Machine-learning estimates, not calculations

- I4/mmm Pt2Si(100) on P42/mnm CrO2(100): ML-r2SCAN+rVV10 W_sep 1.39 J/m2
- tetragonal CoPt(100) with a trigonal Ti₆O(0001) overlayer: ML-r2SCAN+rVV10 W_sep 5.44 J/m2
- cubic LaNi₂(100) with a WC-type MoP(101̄0) overlayer: ML-r2SCAN+rVV10 W_sep 3.36 J/m2
- orthorhombic Pd₂B(101) with a hexagonal WC(112̄0) overlayer: ML-r2SCAN+rVV10 W_sep 4.28 J/m2
- fcc Rh(111) with a pyrochlore Bi₂Ir₂O₇(111) overlayer: ML-r2SCAN+rVV10 W_sep 2.78 J/m2
- orthorhombic KCuO₂(010) with a trigonal CaMg₂As₂(101̄1) overlayer: ML-r2SCAN+rVV10 W_sep 0.72 J/m2
- Pd(111) on CoSi(110) (FeSi structure): ML-r2SCAN+rVV10 (remark: this method has passed no lab check, and failed one on pairs that react) W_sep 3.9 J/m2
- cubic BaTe(100) with a cubic Nb₃Ge(110) overlayer: ML-r2SCAN+rVV10 (remark: this method failed a lab check: work of separation) W_sep 1.14 J/m2
- chalcopyrite CuInTe₂(001) with a monoclinic CuAl(001) overlayer: ML-r2SCAN+rVV10 (remark: this method failed a lab check: work of separation) W_sep 1.56 J/m2
- cubic SnF₃(100) with a tetragonal CoGa₃(100) overlayer: ML-r2SCAN+rVV10 (remark: this method failed a lab check: work of separation) W_sep 0.75 J/m2
- hexagonal NbN(101̄0) with an orthorhombic PtGe₂(110) overlayer: ML-r2SCAN+rVV10 W_sep 1.22 J/m2
- Mg(0001) on HfSi(210): ML-r2SCAN+rVV10 (remark: this method has passed no lab check, and failed one on pairs that react) W_sep 1.98 J/m2
- γ-Sr₂GeSe₄(100) with a tetragonal ZrO₂(100) overlayer: ML-r2SCAN+rVV10 W_sep 0.84 J/m2
- P4/mbm Hf3Si2(111) on Fm-3m Cu(111): ML-r2SCAN+rVV10 W_sep 3.22 J/m2
- L21 Co₂FeAl(100) with a hexagonal NdGa₂(101̄2) overlayer: ML-r2SCAN+rVV10 W_sep 3.47 J/m2
- Pmmn CuTe(001) on Fmmm Rb2P3(111): ML-r2SCAN+rVV10 (remark: this method failed a lab check: work of separation) W_sep 0.5 J/m2